Surrogate-model predictions

SiC, Ta interstitial carrying total charge +1, 4H by ML-estimated r2SCAN → migration barrier 2.34 eV
ZrO2 (P42/nmc), Hf interstitial in the +2 charge state, tetragonal by estimated r2SCAN → long-range migration barrier 1.93 eV